At the ML-r²SCAN with hybrid band edges level, a-N₂Si₂O₉/germanium (remark: a learned potential made the glass; this method failed a lab check) shows a ΔEc (N₂Si₂O₉ relative to Ge) of 3.18 eV.

According to ML-r²SCAN with hybrid band edges, a-Sc₀.₇Si₀.₃O₁.₆₅/1L-WSe₂ (remark: a learned potential made the glass; this method failed a lab check) has a ΔEc (Sc₀.₇Si₀.₃O₁.₆₅ relative to WSe₂) of 1.90 eV.

According to ML-r²SCAN with hybrid band edges, amorphous Be0.7In0.3O1.85 on GaN (remark: a learned potential made the glass; this method failed a lab check) has a ΔEc (Be₀.₇In₀.₃O₁.₈₅ relative to GaN) of 0.60 eV.

At the ML-r²SCAN with hybrid band edges level, a-Pt₀.₆Be₀.₄O₀.₉₇N₀.₄₂/4H-SiC (remark: a learned potential made the glass; this method failed a lab check) shows a ΔEc (Pt₀.₆Be₀.₄O₀.₉₇N₀.₄₂ relative to 4H-SiC) of 0.00 eV.

According to ML-r²SCAN with hybrid band edges, a-La₀.₈Al₀.₂S₁.₂₉N₀.₁₄/4H-SiC (remark: a learned potential made the glass; this method failed a lab check) has a ΔEc (La₀.₈Al₀.₂S₁.₂₉N₀.₁₄ relative to 4H-SiC) of 0.18 eV.

According to ML-r²SCAN with hybrid band edges, a-Sc₀.₆Sn₀.₄O₁.₇/gallium phosphide (remark: a learned potential made the glass; this method failed a lab check) has a ΔEc (Sc₀.₆Sn₀.₄O₁.₇ relative to GaP) of 0.02 eV.

According to ML-r²SCAN with hybrid band edges, a-Y₀.₆Dy₀.₄O₁.₅/SiGe (remark: a learned potential made the glass; this method failed a lab check; 4f levels left out) has a ΔEc (Y₀.₆Dy₀.₄O₁.₅ relative to SiGe) of 1.91 eV.

According to ML-r²SCAN with hybrid band edges, a-Ta₀.₈Si₀.₂O₂.₄/1L-WSe₂ (remark: a learned potential made the glass; this method failed a lab check) has a ΔEc (Ta₀.₈Si₀.₂O₂.₄ relative to WSe₂) of 0.28 eV.

According to ML-r²SCAN with hybrid band edges, a-Si₀.₉Ta₀.₁O₁.₂₅N₀.₅₃/1L-MoS₂ (remark: a learned potential made the glass; this method failed a lab check) has a ΔEc (Si₀.₉Ta₀.₁O₁.₂₅N₀.₅₃ relative to MoS₂) of 2.14 eV.

According to ML-r²SCAN with hybrid band edges, a-Ti₀.₇La₀.₃O₁.₈₅/3C-SiC (remark: a learned potential made the glass; this method failed a lab check) has a ΔEc (Ti₀.₇La₀.₃O₁.₈₅ relative to 3C-SiC) of 1.46 eV.

According to ML-r²SCAN with hybrid band edges, a-Ti₀.₆Ta₀.₄O₂.₂/4H-SiC (remark: a learned potential made the glass; this method failed a lab check) has a ΔEc (Ti₀.₆Ta₀.₄O₂.₂ relative to 4H-SiC) of -0.11 eV.

According to ML-r²SCAN with hybrid band edges, amorphous Hf0.7Al0.3O1.85 on Si (remark: a learned potential made the glass; this method failed a lab check) has a ΔEc (Hf₀.₇Al₀.₃O₁.₈₅ relative to Si) of 1.57 eV.

According to ML-r²SCAN with hybrid band edges, a-Al₀.₆Ge₀.₄O₁.₇/InGaAs₂ (remark: a learned potential made the glass; this method failed a lab check) has a ΔEc (Al₀.₆Ge₀.₄O₁.₇ relative to InGaAs₂) of 2.27 eV.

At the ML-r²SCAN with hybrid band edges level, a-Nb₂O₅/silicon (remark: a learned potential made the glass; this method failed a lab check) shows a ΔEc (Nb₂O₅ relative to Si) of 0.17 eV.

According to ML-r²SCAN with hybrid band edges, amorphous Ta1O2.14P0.24 on monolayer WSe2 (remark: a learned potential made the glass; this method failed a lab check) has a ΔEc (Ta₁O₂.₁₄P₀.₂₄ relative to WSe₂) of 0.32 eV.

According to ML-r²SCAN with hybrid band edges, a-Ca₀.₇Tb₀.₃O₁.₁₅/4H-SiC (remark: a learned potential made the glass; this method failed a lab check; 4f levels left out) has a ΔEc (Ca₀.₇Tb₀.₃O₁.₁₅ relative to 4H-SiC) of -0.58 eV.

According to ML-r²SCAN with hybrid band edges, amorphous BaSiO3 on GaN (remark: a learned potential made the glass; this method failed a lab check) has a ΔEc (BaSiO₃ relative to GaN) of 2.32 eV.

At the ML-r²SCAN with hybrid band edges level, a-La₀.₉Hf₀.₁O₀.₉₄N₀.₄/silicon (remark: a learned potential made the glass; this method failed a lab check) shows a ΔEc (La₀.₉Hf₀.₁O₀.₉₄N₀.₄ relative to Si) of 0.89 eV.

At the ML-r²SCAN with hybrid band edges level, amorphous Mg0.8P0.2O1.3 on 4H-SiC (remark: a learned potential made the glass; this method failed a lab check) shows a ΔEc (Mg₀.₈P₀.₂O₁.₃ relative to 4H-SiC) of 1.10 eV.

At the ML-r²SCAN with hybrid band edges level, a-Sc₀.₇Nb₀.₃O₁.₈/silicon (remark: a learned potential made the glass; this method failed a lab check) shows a ΔEc (Sc₀.₇Nb₀.₃O₁.₈ relative to Si) of 0.75 eV.

According to ML-r²SCAN with hybrid band edges, a-Sc₂O₃/InGaAs₂ (remark: a learned potential made the glass; this method failed a lab check) has a ΔEc (Sc₂O₃ relative to InGaAs₂) of 2.72 eV.

According to ML-r²SCAN with hybrid band edges, a-B₀.₉La₀.₁Se₀.₉₁N₀.₃₉/gallium nitride (remark: a learned potential made the glass; this method failed a lab check) has a ΔEc (B₀.₉La₀.₁Se₀.₉₁N₀.₃₉ relative to GaN) of 1.95 eV.

At the ML-r²SCAN with hybrid band edges level, a-In₂Be₂O₅/silicon (remark: a learned potential made the glass; this method failed a lab check) shows a ΔEc (In₂Be₂O₅ relative to Si) of -0.52 eV.

At the ML-r²SCAN with hybrid band edges level, a-Tm₀.₇Pr₀.₃O₁.₂₉N₀.₁₄/1L-MoSe₂ (remark: a learned potential made the glass; this method failed a lab check; 4f levels left out) shows a ΔEc (Tm₀.₇Pr₀.₃O₁.₂₉N₀.₁₄ relative to MoSe₂) of 2.84 eV.